Within ML-DFT (r2SCAN), Ag3Ca6GaRbSb4 (space group P-62m) is found to have a stiffness matrix element C11 of 72 GPa. Within ML-r2SCAN+rVV10, CdCsPrS3 (space group Cmcm) is found to have a stiffness matrix element C11 of 68 GPa. Within ML-DFT (r2SCAN), B10F4O17Sr4 (space group P-3) is found to have a stiffness matrix element C11 of 171 GPa. Sn(SO2)2(AsF6)2 (space group Fdd2) was studied in ML-r2SCAN+U, where its stiffness matrix element C11 equals 26 GPa. SrY2Zn9 (space group R-3m) was studied in ML-DFT (r2SCAN), where its stiffness matrix element C11 equals 121 GPa. BiScPtO6 (space group P-31c) was studied in ML-r2SCAN+U, where its stiffness matrix element C11 equals 265 GPa. Within ML-DFT (r2SCAN), Ba3In4Rh4 (space group I-43m) is found to have a stiffness matrix element C11 of 104 GPa. PdTlY (space group P-62m) was studied in ML-DFT (r2SCAN), where its stiffness matrix element C11 equals 130 GPa. CuRh2Se4 (space group Fd-3m) was studied in ML-DFT (r2SCAN), where its stiffness matrix element C11 equals 136 GPa. AgPd6Rh (space group Cmc21) was studied in ML-DFT (r2SCAN), where its stiffness matrix element C11 equals 249 GPa. Within ML-DFT (r2SCAN), ZnAl3SnP5 (space group P1) is found to have a stiffness matrix element C11 of 147 GPa. Within ML-DFT (r2SCAN), AgGaRu2 (space group Fm-3m) is found to have a stiffness matrix element C11 of 247 GPa. Within ML-DFT (r2SCAN), CuCdAlSe3 (space group Cm) is found to have a stiffness matrix element C11 of 104 GPa. Within ML-DFT (r2SCAN), DyOs3V2 (space group Immm) is found to have a stiffness matrix element C11 of 350 GPa. Ni3ZnGaGe (space group P-6m2) was studied in ML-DFT (r2SCAN), where its stiffness matrix element C11 equals 250 GPa. CN7Re8 (space group R3m) was studied in ML-DFT (r2SCAN), where its stiffness matrix element C11 equals 630 GPa.